Estimates for ideal, clean interfaces

* film of rhombohedral RbPrSe2 (10-11) on chalcopyrite MgGeAs2 (110): estimated r²SCAN+rVV10 work of separation 0.42 J m-2
* film of bct In (001) on cubic YH2 (111): estimated r²SCAN+rVV10 work of separation 1.24 J m-2